Estimates from a network trained on simulations for materials that may not exist:

When Ge5TeSe8 in F-43m is calculated with ML-DFT (r2SCAN), the g(EF) is 0.307 per eV per atom.
When Y2ZrCrO3 in Cm is calculated with ML-r2SCAN+rVV10, the g(EF) is 0.191 per eV per atom.
When Zn14Sn2PdPtAu2 in C2/m is calculated with ML-DFT (r2SCAN), the g(EF) is 0.309 per eV per atom.
When LaCoB4 in Pbam is calculated with ML-DFT (r2SCAN), the g(EF) is 0.211 per eV per atom.
When SrAlMg2Ni8 in R3m is calculated with ML-DFT (r2SCAN), the g(EF) is 0.75 per eV per atom.
We ran ML-DFT (r2SCAN) on PrScPd in I4/mmm and found that its g(EF) is 1.02 per eV per atom.
When Mg6Ga5Sb in Cmmm is calculated with ML-DFT (r2SCAN), the g(EF) is 0.339 per eV per atom.
We ran ML-DFT (r2SCAN) on CrIr14Si in Cmmm and found that its g(EF) is 0.76 per eV per atom.
We ran ML-DFT (r2SCAN) on Mg2NiZn2 in Ibam and found that its g(EF) is 0.354 per eV per atom.
When PdBiAs in P3m1 is calculated with ML-DFT (r2SCAN), the g(EF) is 0.367 per eV per atom.
When Sr2BeCu5Si4Au3 in Cmme is calculated with ML-DFT (r2SCAN), the g(EF) is 0.293 per eV per atom.
When V4SbSe8 in I-4m2 is calculated with ML-DFT (r2SCAN), the g(EF) is 0.380 per eV per atom.
We ran ML-DFT (r2SCAN) on Sr8Zn2Pd in C2/m and found that its g(EF) is 0.85 per eV per atom.
When SrY2Ni4Mg2 in C2/m is calculated with ML-DFT (r2SCAN), the g(EF) is 0.631 per eV per atom.
When Tm8P3S4 in C2/m is calculated with ML-DFT (r2SCAN), the g(EF) is 0.325 per eV per atom.
When Al4Ga2Pd3Au15 in Cmmm is calculated with ML-DFT (r2SCAN), the g(EF) is 0.304 per eV per atom.
We ran ML-DFT (r2SCAN) on Al5Fe2Pt in I4/mcm and found that its g(EF) is 0.404 per eV per atom.
When V6NbAl5 in Cmmm is calculated with ML-DFT (r2SCAN), the g(EF) is 0.508 per eV per atom.
When ScHfPd6 in P4/mmm is calculated with ML-DFT (r2SCAN), the g(EF) is 0.220 per eV per atom.
When Hf4ZnH2 in Cmmm is calculated with ML-DFT (r2SCAN), the g(EF) is 0.511 per eV per atom.
We ran ML-DFT (r2SCAN) on Zr4VCo5 in P4/mmm and found that its g(EF) is 0.542 per eV per atom.
We ran ML-DFT (r2SCAN) on MnNi5S8 in F-43m and found that its g(EF) is 0.408 per eV per atom.
When Ge6Mn5Sb in Immm is calculated with ML-DFT (r2SCAN), the g(EF) is 0.433 per eV per atom.
We ran ML-DFT (r2SCAN) on YNiAu6 in C2/m and found that its g(EF) is 0.420 per eV per atom.